According to ML-r²SCAN and HSE06, Sm3Ga5O12 (space group I212121) has a max. longitudinal piezo coefficient d of 1 pC/N. At the ML-r²SCAN level, Cu2MgSiS4 (space group I-42m) shows a max. longitudinal piezo coefficient d of 3 pC/N. At the ML-r²SCAN level, Sr2TeSe (space group P-4m2) shows a max. longitudinal piezo coefficient d of 4 pC/N. According to ML-r²SCAN and PBEsol+U, tetragonal Li2HgSnTe4 (space group I-42m) has a max. longitudinal piezo coefficient d of 3 pC/N. According to ML-r²SCAN, tetragonal SrCaS2O8 (space group I-4m2) has a max. longitudinal piezo coefficient d of 1 pC/N. At the ML-r²SCAN+rVV10 and r²SCAN level, Rb2KP (space group F-43m) shows a max. longitudinal piezo coefficient d of 5 pC/N. According to ML-r²SCAN, triclinic ZnInFeSeS3 (space group P1) has a max. longitudinal piezo coefficient d of 5 pC/N. At the ML-r²SCAN+rVV10 and r²SCAN level, orthorhombic Cd20Te15Se3O2 (space group Pmn21) shows a max. longitudinal piezo coefficient d of 6 pC/N. At the ML-r²SCAN and PBEsol+U level, monoclinic CrNbVSe4 (space group Cm) shows a max. longitudinal piezo coefficient d of 3 pC/N. At the ML-r²SCAN level, tetragonal BaCaTi2N4 (space group P4mm) shows a max. longitudinal piezo coefficient d of 11 pC/N. According to ML-r²SCAN+rVV10 and r²SCAN, triclinic BeGaAlTe2S2 (space group P1) has a max. longitudinal piezo coefficient d of 2 pC/N. At the ML-r²SCAN level, cubic Na3Li10Ag2Sb3As2 (space group F-43m) shows a max. longitudinal piezo coefficient d of 2 pC/N. At the ML-r²SCAN+rVV10 and r²SCAN level, Cu2MnCl4 (space group I-42m) shows a max. longitudinal piezo coefficient d of 9 pC/N. At the ML-r²SCAN level, tetragonal Al3Si6P11 (space group P4bm) shows a max. longitudinal piezo coefficient d of 1 pC/N. At the ML-r²SCAN+rVV10 and r²SCAN level, rhombohedral P2Pb2Se6O (space group R3) shows a max. longitudinal piezo coefficient d of 30 pC/N. According to ML-r²SCAN, AuGaTe2 (space group Cc) has a max. longitudinal piezo coefficient d of 7 pC/N.